Machine-learning estimates, not calculations

| Compound | Theory | Remark | Work of separation [J/m²] |
|---|---|---|---|
| interface between Au(001) and LaGaO$_3$(100) | ML-estimated r²SCAN+rVV10 | this method failed a lab check: a work of adhesion's change between two substrates | 0.99 |